About these data: all values are estimated by a machine-learned model of the named method and are neither calculated nor measured. Some random noise has been added.

The entry for a nearest-neighbor Pd_{Si}–Bi_{Si} pair in elemental silicon-I records the ML-predicted HSE06 binding energy (positive if they attract) (between neutral defects) as 1.67 eV.
Modelling interstitial H trapped by the S4V cluster in diamond-cubic germanium (Fd-3m, No. 227) with ML-predicted HSE06, one finds that the incremental binding energy (separate cluster and interstitial minus the combined complex, all neutral) is about 1.18 eV.
Note that the ML-predicted HSE06 capture energy (drop in energy on adding one neutral interstitial to the neutral cluster) for the defect in silicon-I made by adding an extra Hf atom between lattice sites to the S2V complex is 3.1 eV.
The ML-predicted HSE06 data give the sequential binding energy (energy with which the preformed neutral cluster holds one further neutral interstitial) for Ge containing a single Ta interstitial attached to a cluster of two B substituted next to a vacancy as 4.97 eV.
We consider a W_i-P_Si pair in elemental silicon-I, for which the ML-predicted HSE06 pair binding energy (neutral defects, positive if bound) is 0.70 eV.
Turning to O on Si's site next to vanadium on Ge's site in zinc-blende SiGe (F-43m, an ordered alloy), the ML-predicted HSE06 binding energy (positive if they attract) (between neutral defects) amounts to 2.84 eV.
In the ML-predicted HSE06 description of an extra Cl atom between lattice sites held at a vacancy with two Zn on neighbouring lattice sites in diamond cubic Si (Fd-3m), the interstitial binding energy (relative to the existing neutral cluster and a distant neutral interstitial, positive if bound) is 4.5 eV.
ML-predicted HSE06 binding energy (positive if they attract) (between neutral defects) for O on Si's site next to interstitial Fe in diamond cubic Si (Fd-3m): 1.7 eV.
The ML-predicted HSE06 prediction for the pair binding energy (neutral pair from neutral constituents, energy released on pairing) of N on Ge's site next to Pd on Ge's site in diamond-cubic Ge (Fd-3m) is 1.4 eV.
